Surrogate-model predictions

estimated r²SCAN+rVV10 predicts that a film of orthorhombic Sr3GeO(001) on cubic CsAu(110) has a work per unit area to separate the interface into two free surfaces of 0.66 J m⁻².

estimated r²SCAN+rVV10 gives a film of orthorhombic RuB2(001) on tetragonal Cu2ZnGeSe4(101) (remark: this method failed a lab check: work of separation) a work per unit area to separate the interface into two free surfaces of 2.05 J m⁻².